However they are worded, all statements below give machine-learned estimates of the named method's results, not calculations or measurements. Some random noise has been added.

The table lists the surrogate r2SCAN energy of segregation (dopant at the optimal interface site minus dopant in the semiconductor) for the Ni interstitial at the junction of Nb3Rh and Si(001) (remark: an idealized interface) as -1.3 eV.
At the surrogate r2SCAN level, the interface segregation energy (lowest-energy interface site minus semiconductor bulk site) for one Sb atom in place of a host Si atom where amorphous Al0.5Ca0.5O0.91N0.23 meets Si3Ge(001) (remark: an idealized interface; a learned potential made the glass) is -0.1 eV.
In surrogate r2SCAN, the interface segregation energy (lowest-energy interface site minus semiconductor bulk site) associated with Ga on a host lattice site at the interface between amorphous TiO2 and Si(001) (remark: an idealized interface; a learned potential made the glass) is 0.2 eV.
Result for one vanadium atom in an interstitial position at the boundary between Si(111) and a film of BeAu (remark: an idealized interface), surrogate r2SCAN level, dopant segregation energy (best interface site relative to the semiconductor interior, negative if the interface is preferred): -2.5 eV.
Our surrogate r2SCAN estimate of the interface segregation energy for an extra Ni atom between lattice sites at the plane of contact between Cr3Si and Si(001) (remark: an idealized interface) is -2.2 eV.
Question: For one Sb atom in place of a host Si atom placed at the NiGe-on-SiGe(001) interface (remark: an idealized interface), what is the interfacial dopant segregation energy in surrogate r2SCAN? Answer: -0.91 eV.
In the case of one C atom in an interstitial position located at the Si(110)/WGe2 boundary (remark: an idealized interface), the dopant segregation energy from surrogate r2SCAN is -1.7 eV.
